Approximate values: calculated results with some random noise added.

The approximate r²SCAN data give the ideal work of separation with unrelaxed surfaces for crystalline MoZrC2 on amorphous Al2O3 with 7 O/nm² between them (remark: a learned potential made the glass) as about 1.68 J/m2.
For single-layer MoTe$_{2}$ in contact with Zr(0001), the work of separation without relaxation at the approximate r2SCAN+rVV10 level of theory is about 1.2 J/m2.
Next is monolayer MoTe2 on W(100) (remark: the sheet didn't stay whole), where approximate r2SCAN+rVV10 puts the work of separation without relaxation at about 1.6 J/m2.
The approximate r2SCAN+rVV10 functional places the work of separation without relaxation for single-layer MoSSe (Se side down) in contact with Ti(10$\bar{1}$1) (remark: the sheet didn't stay whole) at 2.6 J/m2.
For the work of separation without relaxation of single-layer GeSe in contact with Cu(110) (remark: the sheet didn't stay whole), approximate r2SCAN+rVV10 yields 1.7 J/m2.
We consider ZrO$_{2}$ covered by crystalline Mo$_{3}$Ta (remark: a learned potential made the glass), for which the approximate r²SCAN ideal work of separation with unrelaxed surfaces is 3.05 J/m2.
What does approximate r2SCAN+rVV10 give for the work of separation without relaxation of single-layer WSe$_{2}$ in contact with Rh(111)? about 1.34 J/m2.
The entry for HfO$_{2}$ covered by CoTi (remark: a learned potential made the glass) records the approximate r²SCAN ideal work of separation with unrelaxed surfaces as 3.4 J/m2.
What does approximate r²SCAN give for the ideal work of separation with unrelaxed surfaces of HfSiO$_{4}$ covered by Mo$_{3}$Ta (remark: a learned potential made the glass)? 1.55 J/m2.
Approximate r²SCAN puts the ideal work of separation with unrelaxed surfaces for HfSiO$_{4}$ covered by crystalline RuTc (remark: a learned potential made the glass) at 1.07 J/m2.
Note on Al$_{2}$O$_{3}$ covered by crystalline TaTiN$_{2}$ (remark: a learned potential made the glass): ideal work of separation with unrelaxed surfaces with approximate r²SCAN is 0.89 J/m2.
In approximate r²SCAN, the ideal work of separation with unrelaxed surfaces associated with SiO$_{2}$ covered by AlBe (remark: a learned potential made the glass) is about 1.16 J/m2.
Approximate r2SCAN+rVV10 puts the work of separation without relaxation for single-layer GaTe in contact with Ti$_{2}$CCl$_{2}$ at 0.5 J/m2.
The work of separation without relaxation obtained with approximate r2SCAN+rVV10 for single-layer ZrS$_{3}$ in contact with W(110) (remark: the sheet didn't stay whole) is about 4.35 J/m2.
As for ZrO$_{2}$ covered by largely disordered NiSc (remark: a learned potential made the glass), the ideal work of separation with unrelaxed surfaces with approximate r²SCAN comes out at about 4.94 J/m2.
When HfSiO$_{4}$ covered by crystalline HfTaC$_{2}$ (remark: a learned potential made the glass) is treated with approximate r²SCAN, the ideal work of separation with unrelaxed surfaces is 2.02 J/m2.
Within the approximate r²SCAN approximation, the ideal work of separation with unrelaxed surfaces for ZrO$_{2}$ covered by largely disordered CrSr, with 2 interfacial O atoms per nm² (remark: a learned potential made the glass) takes the value about 3.54 J/m2.
